Rough figures, taken from calculations and perturbed at random

At the approximate HSE06 level, a nearest-neighbor pair of interstitial hydrogen and germanium substituting for aluminum in wurtzite AlN shows a binding energy (positive if they attract) (between neutral defects) of 3.21 eV.